## Sc₄Pd₂CoZn (No. 166)
ML-r2SCAN meta-GGA results
dip reflectance: 33.7 %

## LaSb₃Ga (No. 107)
ML-r2SCAN meta-GGA results
dip reflectance: 51.2 %

## CeCu₂Ga₂ (No. 129)
ML-r2SCAN meta-GGA results
dip reflectance: 40.6 %

## Sn₂Ir₂Si (No. 15)
ML-r2SCAN meta-GGA results
dip reflectance: 42.4 %

## Sr₂PdCu₃As₄ (No. 115)
ML-r2SCAN meta-GGA results
dip reflectance: 27.7 %

## Zr₂PtCu (No. 38)
ML-r2SCAN meta-GGA results
dip reflectance: 41.3 %

## Sr2PtSbH (P4/mmm)
ML-r2SCAN+rVV10 results
dip reflectance: 30.0 %

## Cr12Co3Ge12As4Rh (P2/m)
ML-r2SCAN meta-GGA results
dip reflectance: 44.9 %

## Pd4Au3 (Immm)
ML-r2SCAN meta-GGA results
dip reflectance: 53.0 %

## Pd₂Ni₂Ge (No. 164)
ML-r2SCAN meta-GGA results
dip reflectance: 48.4 %

## MgNi₅P₂ (No. 71)
ML-r2SCAN meta-GGA results
dip reflectance: 40.9 %

## MgAu₂Hf₂ (No. 129)
ML-r2SCAN meta-GGA results
dip reflectance: 50.9 %

## Ti₂HfTe₆ (No. 156)
ML-r2SCAN+rVV10 results
dip reflectance: 29.7 %

## SrCaGa₂N₂ (No. 51)
ML-r2SCAN+rVV10 results
dip reflectance: 22.2 %

## TaRh2Au (Pmmn)
ML-r2SCAN meta-GGA results
dip reflectance: 52.9 %

## O2PtSi2 (P4/mbm)
ML-r2SCAN meta-GGA results
dip reflectance: 23.0 %

## CuCaGa (No. 216)
ML-r2SCAN meta-GGA results
dip reflectance: 50.9 %

## CrHfN₂ (No. 166)
ML-r2SCAN meta-GGA results
dip reflectance: 20.8 %

## Al₂FZn₂ (No. 127)
ML-r2SCAN meta-GGA results
dip reflectance: 65.2 %

## Pt₂TaBe (No. 59)
ML-r2SCAN meta-GGA results
dip reflectance: 45.3 %

## Ba₂YBe₁₃Si₂P₂Ir₄ (No. 129)
ML-r2SCAN meta-GGA results
dip reflectance: 36.3 %

## Y₃AgIn₃Ge₂ (No. 189)
ML-r2SCAN meta-GGA results
dip reflectance: 51.8 %

## La2Ir3ReSb4 (P-4m2)
ML-r2SCAN meta-GGA results
dip reflectance: 40.7 %

## Y6GaP2S3 (C2/m)
ML-r2SCAN+rVV10 results
dip reflectance: 25.0 %

## Sc₂Pd₃Al (No. 164)
ML-r2SCAN meta-GGA results
dip reflectance: 26.0 %

## V₄Ge₂N (No. 55)
ML-r2SCAN meta-GGA results
dip reflectance: 47.8 %

## Co₃Cu (No. 65)
ML-r2SCAN meta-GGA results
dip reflectance: 55.9 %

## Hf₂Sc₂Te₁₁ (No. 25)
ML-r2SCAN meta-GGA results
dip reflectance: 36.3 %

## yttrium monoantimonide (YSb) (No. 221)
ML-r2SCAN+rVV10 results
dip reflectance: 32.2 %

## Al₂₄Pd₃₂Br₇Cl (No. 166)
ML-r2SCAN meta-GGA results
dip reflectance: 36.4 %

## LiCa₄In₃ (No. 155)
ML-r2SCAN meta-GGA results
dip reflectance: 48.9 %

## HfAu₂Ga₂ (No. 129)
ML-r2SCAN meta-GGA results
dip reflectance: 51.3 %